Properties predicted by machine learning for known or invented materials (not simulated directly):

crystal	space group	method	energy of formation including the spin-orbit interaction [eV per atom]
triclinic GaC₄N₂H₄Cl₃	P-1, No. 2	ML-r2SCAN+rVV10	-0.44
triclinic C₇H₁₁ClN₂O₂S	P-1, No. 2	ML-r2SCAN+rVV10	-0.32